Estimates for ideal, clean interfaces

1. C2/m Ni3Sn4(100) on I41md NbP(001): estimated r2SCAN+rVV10 work of separation per unit area 3.8 J/m²
2. rhombohedral Y2C(10-14) grown on hexagonal Zr5Al3C(10-10): estimated r2SCAN+rVV10 work of separation per unit area 2.1 J/m²